Calculated results with some random noise added

{"compound": "Si", "system": "bismuth–carbon complex (Bi(Si)–C(i))", "method": "approximate DFT-HSE06", "remark": "the host may rearrange around Bi_Si–C_i(0)", "binding energy of the complex (Bi(Si) (q = +1) + C(i) (q = -1) ⇌ (Bi(Si)-C(i)) (q = 0), energy cost of separating the pair) [eV]": 1.06}
{"compound": "alpha-Al2O3", "system": "magnesium substitutional on aluminum", "method": "approximate DFT-HSE06", "(0/1−) thermodynamic transition level above the valence band edge [eV]": 0.77}
{"compound": "monoclinic HfO2", "space_group": "P21/c", "system": "tin–copper complex (Sn(Hf)–Cu(i))", "method": "approximate DFT-HSE06", "binding energy of the complex (Sn(Hf) (q = -2) + Cu(i) (q = +1) ⇌ (Sn(Hf)-Cu(i)) (q = -1), energy cost of separating the pair) [eV]": 0.72}
{"compound": "wurtzite GaN", "space_group": "P63mc", "system": "B on Ga's site next to a vacancy of Ga", "method": "approximate DFT-HSE06", "remark": "B_Ga–v_Ga(+2) can rearrange into a lower defect; the host may rearrange around B_Ga–v_Ga(+2); B_Ga–v_Ga can rearrange into a lower defect", "(2+/1+) thermodynamic transition level above the valence band edge [eV]": 0.31}
{"compound": "4H-SiC", "space_group": "P63mc", "system": "C on Si's site next to a vacancy of Si", "method": "approximate DFT-HSE06", "remark": "C_Si–v_Si can rearrange into a lower defect", "(0/1−) thermodynamic transition level above the valence band edge [eV]": 1.41}
{"compound": "monoclinic Ga2O3", "system": "sulfur–gallium complex (S(O)–Ga(i))", "method": "approximate DFT-HSE06", "remark": "S_O–Ga_i(+3) may not be converged", "binding energy of the complex (Fermi level in the middle of the gap, energy cost of separating the pair) [eV]": 0.16}